Estimated by a model fitted to DFT

Q: What does ML-r2SCAN+rVV10 give for Cu3TaSe4(110) on top of KAuO2(001)?
A: The interface separation energy is 0.31 J m-2.

Q: What does ML-r2SCAN+rVV10 give for PtGe2(010) on top of GaAs(110) (remark: this method failed a lab check: work of separation)?
A: The interface separation energy is 1.46 J m-2.